Within ML-r²SCAN+rVV10, AgNbTe4 (P-3m1) is found to have a formation energy with SOC of -0.22 eV/atom.
Cs6Pd3I4Br12F2 (P-1, #2) was studied in ML-r²SCAN+rVV10 shifted to the HSE06 gap, where its optical absorption edge at 10 μm⁻¹ (direct transitions only) equals 1.74 eV.
Within ML-r2SCAN, a Sr2LuRuO2F7(11-2) slab (Cc, #9) (from the bulk band edges) is found to have an electron affinity (EA) of 5.04 eV.
Sr2CaAu6 (P6/mmm, #191) was studied in ML-r2SCAN, where its lowest Drude plasma frequency equals 4.08 eV.
Within ML-r2SCAN, Y4CoAl2 (C2/m, #12) is found to have a reflectance at 550 nm of 51.1 %.
Within ML-r²SCAN+U and HSE06, C22H14O (P-1, #2) is found to have a RI of 1.80.
Mg8Nb2Cr4MoPd3 (Imm2, #44) was studied in ML-r2SCAN, where its TD derived from the average phonon frequency equals 369 K.
Ca2Cu4GaIr3 (P-4m2, #115) was studied in ML-r2SCAN, where its imaginary part of the dielectric constant due to interband transitions at 1.5 eV equals 27.4.